Estimates, from a fitted model

For each compound: ML-estimated formation enthalpy [eV/at.]; ML-estimated total thermal conductivity [W/m·K]; ML-estimated Debye temperature Θ_D [K]; ML-estimated bulk modulus K [GPa]
Br0.9Cl0.1Rb: -2.04, 1.9, 138, 14.5
I2Pt: -0.16, 2.5, 120, 21.7
orthorhombic CoNd3Se6 (Cmc2_1): -1.71, 1.0, 243, 66
Sn2Na2O5: -1.96, 5.0, 445, 101
In2Gd: -0.58, 13, 202, 60
Hf2Ir: -0.78, 13, 185, 153
Tl2MnO3: -1.29, 1.7, 202, 44.9
BrHoO: -3.29, 3.4, 234, 46.6
Fe9AlSr2: 0.04, 10, 319, 83
SbBrO: -1.13, 1.5, 173, 25.0
Ga3DyCl12: -1.69, 0.9, 156, 12.1
LuSI: -1.99, 2.3, 162, 25.4
VSi: -0.52, 22, 651, 176
BaHf3O19Zr6: -3.81, 2.8, 507, 170
NiCrZr2: -0.22, 13, 286, 126
Sr0.3Yb0.075Er0.015F2.7: -1.77, 1.1, 194, 15.2
hexagonal RhBr3 (P6_3/m): -0.58, 1.9, 161, 22.4
Mn13Sn9: -0.09, 6.4, 307, 65
MnBaSiSe4: -1.24, 1.0, 201, 33.3
CrRb2S4: -1.02, 1.1, 175, 16.0
Co5In2: 0.03, 19, 291, 138
CrH10SO9: -1.25, 1.6, 407, 28.2
Cd2Ge: 0.01, 12, 231, 59
Yb2Te4SeO14: -1.82, 1.7, 282, 52